compound; symmetry; functional; Drude plasma energy ħΩ_p [eV]
Pt2Re2ZnAg2; C2/m; ML-r²SCAN; 4.01
tetragonal InMn2Ti5; I4/mcm; ML-r²SCAN; 2.11
orthorhombic GdV12; Imm2; ML-r²SCAN; 2.42
CePtIr5; P4/mmm; ML-r²SCAN; 4.84
tetragonal HfPt9Zr2; P4/mmm; ML-r²SCAN; 2.00
cubic Cr2CuSe4; Fd-3m; ML-r²SCAN; 2.16
Ag3Ga; P-6m2; ML-r²SCAN; 7.62
rhombohedral RuSr4; R-3m; ML-r²SCAN; 2.43